Surrogate-model predictions

crystal & symmetry & system & method & result \\
\hline
4H-SiC & - & Co(i)^+3 & estimated HSE06 & migration barrier 3.14 eV \\
Al2O3 & C2/m & interstitial N, q = +3, θ-phase & estimated r2SCAN & long-range migration barrier 1.74 eV \\
rutile GeO2 & - & substitutional C on the O sublattice diffusing with a O vacancy carrying total charge +2 & ML-r2SCAN & migration barrier 2.4 eV \\
zinc-blende ZnTe & - & Bi in interstitial configuration carrying total charge -1 & ML-HSE06 & diffusion barrier 1.02 eV \\
lithium metatantalate & R3c, rhombohedral & vanadium diffusing interstitially, rhombohedral, q=+5 & estimated r2SCAN meta-GGA & migration barrier 2.11 eV \\
HfO2 & - & Br(O) diffusing via V(O) carrying total charge -1, polar orthorhombic & estimated r2SCAN & migration barrier 3.09 eV \\
ZrO2 & P42/nmc & -3 state of the Ta_Zr-V_Zr pair, tetragonal & estimated r2SCAN & migration enthalpy 3.42 eV \\